Throughout this document, values are a machine-learned model's estimates of what the named functional would produce, not calculations or measurements. Some random noise has been added.

With the ML-predicted HSE06 functional, the binding energy (cost of moving the two defects far apart, all species neutral) for a single F interstitial paired with a single Be atom replacing Ge at nearest-neighbour distance in SiGe (F-43m) works out to about 1.8 eV.
[ML-predicted r2SCAN] The separation energy per unit area (after relaxation, impurity kept on the side that minimizes the energy) for the W(110)/Si-ended 312 MAX-type Ti3SiC2(0001) interface with a sheet density of 8.6e14 Cl atoms per cm² (remark: not checked against measurements) is 0.14 J/m².
Density functional theory with ML-predicted r2SCAN puts the segregation energy (dopant energy at the best interface site minus that inside the semiconductor) for O at an interstitial site placed at the amorphous Hf0.6Mg0.4O1.6-on-Si(001) interface (remark: an idealized interface; a learned potential made the glass) at -1.3 eV.
Next is a substitutional As atom at an interface site in the LaGe (relaxed from COD 7222537)/Ge(001) stack (remark: an idealized interface), where ML-predicted r2SCAN puts the interface segregation energy at -1.7 eV.
The pair binding strength (energy by which the neutral pair lies below its separate neutral constituents) obtained with ML-predicted HSE06 for silicon with As on a host lattice site sitting right next to the Pd_i defect is about 0.2 eV.
The overall binding energy obtained with ML-predicted HSE06 for a single SeTeV defect in Si (Fd-3m) (remark: all defects neutral) is 6.02 eV.
Going by ML-predicted r2SCAN, the best-site segregation energy for the Ru_i defect where Zr5Ge3 meets Si(111) (remark: an idealized interface) should be -2.7 eV.
The ML-predicted r2SCAN+rVV10 number for the interfacial work of separation of the Ni(001)/rock salt-type LiF(110) interface with N impurities at 1.3e15 cm⁻² (remark: this method failed a lab check: a work of adhesion's change between two substrates) is 0.47 J/m2.
Property: defect-pair binding energy (all species neutral, positive for attraction); system: one P atom in place of a host Se atom with N occupying one Se site as its nearest neighbour in bulk 2H-WSe2; ML-predicted HSE06 value: 0.50 eV.
